Predictions of a model fitted to DFT for real and hypothetical materials (not calculations).

[ML-DFT (r2SCAN)] Pa3P4 (I-43d, no. 220) (remark: without LO-TO splitting): ω_max(Γ) = 305 1/cm
[ML-DFT (r2SCAN)] ordered Ca0.25Sr0.75Ag (P4/mmm, no. 123): estimated energy band gap = 0.00 eV
[ML-DFT (r2SCAN)] a-(GeO2)0.606(SiO2)0.33(B2O3)0.064 (remark: a learned potential made the glass): total dielectric constant (electronic + ionic) = 4.76
[ML-r2SCAN+rVV10] LaSiNiBr2Cl6 (I4/mmm, no. 139): shear modulus = 9.3 GPa
[ML-DFT (r2SCAN)] Ba2Ge (Pnma, no. 62), Ge_Ba + Ba_Ge antisite pair, charge: 0: antisite pair formation energy (nearby sites) = 3.90 eV
[ML-DFT (r2SCAN)] bcc Nb, dilute La impurity: solution energy E_sol (elemental solute reference) = 2.02 eV
[ML-DFT (r2SCAN)] Rh3In2Al2 (R-3m): formation energy from the elements = -0.72 eV atom⁻¹
[ML-r2SCAN+rVV10 with HSE06 band edges] SrS (Fm-3m), N on S's site (remark: further charges may be stable): ε(0/1-) − E_v = 1.84 eV
[ML-r2SCAN, from the Fermi surface] ScNi2In (Pmma, no. 51): average plasma frequency = 4.05 eV
[ML-r2SCAN with HSE06 band edges] Gd3As5O12 (I-43m, no. 217), As-on-Gd antisite (As_Gd) (remark: further charges may be stable): ε(1+/0) − E_v = 1.21 eV
[ML-r2SCAN, from the Fermi surface] MnCoIrAl (P4/nmm): average plasma frequency = 3.41 eV
[ML-DFT (r2SCAN)] La2Ca2BiGe (P-6m2, no. 187): plasma frequency = 2.05 eV
[ML-DFT (r2SCAN)] a-(Al2O3)0.667(MgO)0.267(SiO2)0.067 (remark: a learned potential made the glass): formation energy = -3.07 eV atom⁻¹
[ML-r2SCAN with HSE06 band edges] Ti3Pt5 on top of ZnS(001) (remark: this method failed a lab check): φ_Bn = 1.15 eV
[ML-r2SCAN on a learned potential's paths] Zr3Tc2Zn (P-3m1), Zr migration by the interstitial mechanism, path: the easiest: migration energy barrier = 0.46 eV
[ML-DFT (r2SCAN)] AcCo3O6 (Pnma, no. 62): formation energy from the elements = -1.89 eV atom⁻¹